Estimated by a model fitted to DFT

| Formula | Symmetry | Case | Theory | Remark | Result |
|---|---|---|---|---|---|
| C-type Sc2O3 | - | S-on-O substitution neighboring a Sc vacancy defect | ML-predicted DFT-HSE06 | - | pairing energy for S_O^2+ + Vac_Sc^0 -> (S_O–Vac_Sc)^2+ (energy released on pairing) 5.3 eV |
| diamond cubic Si | Fd-3m | Te on Si's site next to interstitial Li | estimated DFT-HSE06 | - | pairing energy for Te_Si^1+ + Li_i^1+ -> (Te_Si–Li_i)^2+ (energy released on pairing) -0.24 eV |
| orthorhombic Si2N2O | No. 36 | Ag-on-Si substitution neighboring a S-on-N substitution | estimated DFT-HSE06 | shallow levels aren't counted | (1-/0) charge transition level above the VBM 2.04 eV |
| rutile SnO2 | - | W-on-Sn substitution neighboring a Mn interstitial | ML-estimated DFT-HSE06 | - | pairing energy for W_Sn^1+ + Mn_i^0 -> (W_Sn–Mn_i)^1+ (energy released on pairing) 0.85 eV |